According to ML-r²SCAN, Zr2Ge8PbO21 in C2/c has a crystallographic density D_x of 5.05 g cm⁻³.

According to ML-r²SCAN+SOC, orthorhombic Rb2LiAlSb2 in Ibam has an electronic band gap at the r2SCAN+SOC level of 1.29 eV.